Values estimated by a neural network for materials that may not exist

Compound  Space group  Case  Method  Surface energy γ [J m⁻²]
monoclinic Nb7P4  C2/m  (11-2) surface  ML-r²SCAN+rVV10  2.25
tetragonal LiMn4Ag8  I4/mmm  (112) surface  ML-DFT-r2SCAN  1.11
trigonal TiRh3Zn2  P-3m1  (0001) surface  ML-r²SCAN+rVV10  2.45
rhombohedral PbMgS2  R-3m  (10-17) surface  ML-DFT-r2SCAN  0.33